Estimates from a network trained on simulations for possibly hypothetical materials

Task: estimate the ML-HSE06 + spin-orbit coupling result for the Mg0.25Zn0.75Se/In0.125Al0.625Ga0.25As0.4375Sb0.5625 interface, coherently strained to (110)-oriented Al0.3125Ga0.6875As (remark: this method failed a lab check).
Answer: band offset CBM(In0.125Al0.625Ga0.25As0.4375Sb0.5625) − CBM(Zn0.75Mg0.25Se) 0.0 eV

Task: estimate the ML-HSE06 + spin-orbit coupling result for the In0.3125Al0.6875As0.375P0.625/In0.625Ga0.375As0.5P0.5 interface, coherently strained to (001)-oriented GaAs (remark: this method failed a lab check).
Answer: band offset CBM(In0.625Ga0.375As0.5P0.5) − CBM(In0.3125Al0.6875As0.375P0.625) -0.3 eV

Task: estimate the ML-HSE06 + spin-orbit coupling result for the GaSb0.5625As0.4375/In0.1875Al0.25Ga0.5625As0.875Sb0.125 interface, coherently strained to (001)-oriented In0.25Ga0.75As (remark: this method failed a lab check).
Answer: band offset CBM(In0.1875Al0.25Ga0.5625As0.875Sb0.125) − CBM(GaAs0.4375Sb0.5625) -0.2 eV

Q: What does ML-HSE06 + spin-orbit coupling give for the Al0.8125In0.1875As/InAs interface, coherently strained to (001)-oriented InP (remark: this method failed a lab check)?
A: The band offset CBM(InAs) − CBM(In0.1875Al0.8125As) is -0.9 eV.

Task: estimate the ML-HSE06 + spin-orbit coupling result for the Al0.4375In0.5625As/AlSb0.625As0.375 interface, coherently strained to (001)-oriented In0.25Al0.75As (remark: this method failed a lab check).
Answer: band offset CBM(AlAs0.375Sb0.625) − CBM(In0.5625Al0.4375As) 0.3 eV

Task: estimate the ML-HSE06 + spin-orbit coupling result for In0.4375Al0.5625As0.75Sb0.25/Hg0.1875Cd0.8125S on Ge(001) (remark: this method failed a lab check).
Answer: band offset CBM(Hg0.1875Cd0.8125S) − CBM(In0.4375Al0.5625As0.75Sb0.25) -0.9 eV

Task: estimate the ML-HSE06 + spin-orbit coupling result for the GaP0.125As0.875/Ga0.25Al0.75As interface, coherently strained to (001)-oriented GaAs (remark: this method failed a lab check).
Answer: band offset CBM(Al0.75Ga0.25As) − CBM(GaAs0.875P0.125) 0.2 eV

Task: estimate the ML-HSE06 + spin-orbit coupling result for the GaSb0.5As0.5/InAs interface, coherently strained to (001)-oriented InP (remark: this method failed a lab check).
Answer: band offset CBM(InAs) − CBM(GaAs0.5Sb0.5) -0.6 eV

Task: estimate the ML-HSE06 + spin-orbit coupling result for the In0.375Al0.625As0.1875P0.8125/Al0.4375In0.5625P interface, coherently strained to (001)-oriented Al0.375Ga0.625As (remark: this method failed a lab check).
Answer: band offset CBM(In0.5625Al0.4375P) − CBM(In0.375Al0.625As0.1875P0.8125) 0.1 eV

Q: What does ML-HSE06 + spin-orbit coupling give for In0.5Al0.4375Ga0.0625P/In0.5625Al0.4375As on GaAs(110) (remark: this method failed a lab check)?
A: The band offset CBM(In0.5625Al0.4375As) − CBM(In0.5Al0.4375Ga0.0625P) is -0.2 eV.

Task: estimate the ML-HSE06 + spin-orbit coupling result for the Sn0.03125Ge0.96875/Ge0.59375Si0.40625 interface, coherently strained to (001)-oriented Si0.75Ge0.25 (remark: this method failed a lab check).
Answer: band offset CBM(Si0.40625Ge0.59375) − CBM(Ge0.96875Sn0.03125) -0.1 eV

Q: What does ML-HSE06 + spin-orbit coupling give for the In0.5625Al0.125Ga0.3125P/Zn0.875Hg0.125Se interface, coherently strained to (001)-oriented AlAs0.6875Sb0.3125 (remark: this method failed a lab check)?
A: The band offset CBM(Hg0.125Zn0.875Se) − CBM(In0.5625Al0.125Ga0.3125P) is -0.3 eV.